Learned estimates of DFT results for known or invented materials

| Compound | Space group | Case | Method | Remark | Result |
|---|---|---|---|---|---|
| C34H30N4O2 | P-1, No. 2 | - | ML-r²SCAN+rVV10 | - | ΔE_f -0.05 eV atom⁻¹ |
| Y2Cu2Ti3O10 | Cmce | - | ML-HSE06 | - | estimated band gap 2.34 eV |
| NbNa2SiO6 | P21/c, No. 14 | - | ML-HSE06 | - | estimated band gap 0.78 eV |
| Co2Zn5MnCaF18 | Pm, No. 6 | - | ML-r²SCAN+U and HSE06 | - | static dielectric constant 8.2 |
| BeMg14Se7F16 | P-3m1, No. 164 | - | ML-r²SCAN+rVV10 | - | K_0 83 GPa |
| Ba2OTe | Cmcm, No. 63 | - | ML-r²SCAN+rVV10 | - | ΔE_f -2.46 eV atom⁻¹ |
| AgPd5La6 | Immm, No. 71 | - | ML-PBEsol | - | G-modulus 18.5 GPa |
| Y2Ag2Ga3 | C2/m | - | ML-r²SCAN | - | K_0 85 GPa |
| amorphous In53Si26Sn21 oxide | - | - | ML-r²SCAN+rVV10 | a learned potential made the glass | mass density (ρ) 5.66 g/cm³ |
| Nb7GdO19 | P321, No. 150 | - | ML-r²SCANh | - | ion-clamped dielectric constant 5.36 |
| Nb(110) on MgAl2O4(001) (spinel structure) | - | - | ML-r²SCAN+rVV10 with HSE06 band edges | - | n-type barrier height 2.55 eV |
| SiCF2 | P3m1, No. 156 | - | ML-HSE06 | - | estimated band gap 4.40 eV |
| P4/nmm Bi2OS2(001) on F-43m GaAs(111)A, fit 2 | - | - | ML-r²SCAN+rVV10 | this method failed a lab check | ideal work of separation 0.63 J m-2 |
| Fe6GeSi2 | P-62m | (11-22) surface | ML-r²SCAN | - | surface energy per unit area 1.81 J m-2 |
| Ba2HoC3O9F | P21/m, No. 11 | - | ML-HSE06 | 4f levels left out | estimated band gap 6.85 eV |
| (20-1) TaTi4N6 surface | C2/m, No. 12 | - | ML-RPBE | - | E_ads of CO (RPBE) -0.49 eV |
| NiV8 | I4/mmm, No. 139 | - | ML-r²SCAN | - | G-modulus 53 GPa |
| ilmenite-type SnCaO3 | - | Mn incorporated on the Ca sublattice (Mn_Ca) | ML-HSE06 | further charges may be stable | (+/0) level relative to the valence band maximum 2.34 eV |
| Cmce LaOS(201) on Fm-3m TaN(100) | - | - | ML-r²SCAN+rVV10 | this method failed a lab check | ideal work of separation 1.82 J m-2 |
| Bi(0001) on LaGaO3(100) (orthorhombic perovskite structure) | - | - | ML-r²SCAN+rVV10 with HSE06 band edges | - | n-type barrier height 2.18 eV |
| MgSr2As2 | Cmc21, No. 36 | Pm incorporated on the Sr sublattice (Pm_Sr), at the chemical potential limit most favorable to the defect | ML-r²SCAN+rVV10 with HSE06 band edges | further charges may be stable | formation energy for E_F in the middle of the band gap 0.19 eV |
| CuAu3Zn8 | Fmmm | (001) surface | ML-r²SCAN | - | surface energy per unit area 0.95 J m-2 |
| Rb4P2S6 | C2/m, No. 12 | - | ML-r²SCAN | - | effective mass of electrons 0.83 m0 |
| AuAl2/Si(001) interface | - | - | ML-r²SCAN | - | specific interfacial energy 1.09 J m-2 |